Estimated by a model fitted to DFT

ε-GaSe(0001) grown on CdCN2(11-20) was studied in ML-estimated r2SCAN+rVV10, where its work per unit area to separate the interface into two free surfaces equals 0.32 J m⁻².